{"compound": "amorphous Ti49Mg32Hf19 oxide", "method": "ML-r2SCAN with HSE06's shift", "remark": "a learned potential made the glass; this method failed a lab check", "estimated Tauc gap [eV]": 4.29}
{"compound": "La0.5Zr0.42Ta0.08O1.79 glass", "method": "ML-r2SCAN with HSE06's shift", "remark": "a learned potential made the glass; this method failed a lab check", "estimated Tauc gap [eV]": 5.14}
{"compound": "amorphous Hf50Si33Sc17 oxide", "method": "ML-r2SCAN with HSE06's shift", "remark": "a learned potential made the glass; this method failed a lab check", "estimated Tauc gap [eV]": 5.80}
{"compound": "amorphous Si65C23Al12 oxide", "method": "ML-r2SCAN with HSE06's shift", "remark": "a learned potential made the glass; this method failed a lab check", "estimated Tauc gap [eV]": 7.12}